crystal; symmetry; functional; modulus of rigidity [GPa]
TiAuZn2; F-43m; ML-r2SCAN; 28.7
UCCl; No. 12; ML-r2SCAN+D4; 21.2
CsZr3N4; No. 166; ML-r2SCAN; 87
BaYMg2Cu; No. 123; ML-r2SCAN; 19.4